crystal & symmetry & method & Poisson's ratio ν \\
\hline
Sr3Bi4O9 & R32 & ML-r2SCAN & 0.345 \\
NiCu2Gd2Ca & P-6m2, No. 187 & ML-r2SCAN & 0.354 \\
RuZn30Mg3Ca2 & Pmm2, No. 25 & ML-r2SCAN & 0.291 \\
CuGa4La & P-62m, No. 189 & ML-r2SCAN & 0.296 \\
GaRu2LaC & Cmcm, No. 63 & ML-r2SCAN & 0.347 \\
Pb3(AsO4)2 (lead(II) arsenate) & C2/c, No. 15 & ML-r2SCAN & 0.295 \\
Ga2Ni & I4/mmm, No. 139 & ML-r2SCAN & 0.290 \\
AlCuBaSi2 & I-4m2, No. 119 & ML-r2SCAN & 0.225 \\
As2Te & Amm2 & ML-r²SCAN+rVV10 & 0.256 \\
BiI3 (bismuth triiodide) & R-3, No. 148 & ML-r²SCAN+rVV10 & 0.262 \\
K8H10ZnClN5O2S2 & P2_1, No. 4 & ML-r²SCAN+rVV10 & 0.289 \\
Mo4Li9H3N12 & Pmn2_1, No. 31 & ML-r2SCAN & 0.251 \\